Within ML-HSE06 on a learned potential's paths, Zr diffusing interstitially in ZrSn2O6 (C2/m, #12) (ion charge: 1, path: the easiest) is found to have an activation barrier for hopping of 2.26 eV.

K3Sr9ScFe2O18 (P-1, #2) was studied in ML-r2SCAN+U, where its average electron effective mass equals 14.5 m_e.

Within ML-r2SCAN+U and HSE06, MgPtCoF6 (P-31c, #163) is found to have an ε∞ of 2.60.

the (110) Zn2Ga2S5 surface (C2, #5) was studied in ML-DFT (r2SCAN), where its ionisation energy equals 6.53 eV.

the ZrC(100)/1L-BiOCl junction was studied in ML-r2SCAN+rVV10, where its unrelaxed work of adhesion equals 0.39 J m⁻².

Within ML-DFT (r2SCAN), SrPdCu2 (R-3m, #166) is found to have a predicted bandgap of 0.00 eV.

Within ML-r2SCAN+rVV10, C6H4KNO3 (P21/c) is found to have an average electron effective mass of 7.3 m_e.

BAsO4 (P-1, #2) was studied in ML-r2SCAN+rVV10, averaged at 300 K, where its average hole effective mass equals 7.2 m_e.

Within ML-DFT (r2SCAN), amorphous Hf43Zr39Ti18 (remark: a learned potential made the glass) is found to have a formation energy of 0.13 eV per atom.

amorphous La53Al32Si15 oxide was studied in an ML model of a learned potential, where its mass per unit volume equals 4.85 g/cm^3.

Substitutional O on the S site in AsS2 (P2_1, #4) (in the growth limit that most favours this defect) was studied in ML-r2SCAN+rVV10 with HSE06 band edges (remark: further charges may be stable), where its defect formation energy E^f for a mid-gap Fermi level equals 0.45 eV.

Within ML-DFT (r2SCAN), Pd16CdSi15 (Cm, #8) is found to have a ΔEf of -0.48 eV per atom.